Surrogate-model predictions

Formula	Method	Remark	Work of separation [J/m²]
hexagonal TaB$_2$(10-11) covered by cubic TiIr$_3$(100)	ML-predicted r²SCAN+rVV10	-	4.58
orthorhombic FeSe$_2$(001) covered by hexagonal Zr(0001)	ML-predicted r²SCAN+rVV10	this method failed a lab check: work of separation	3.49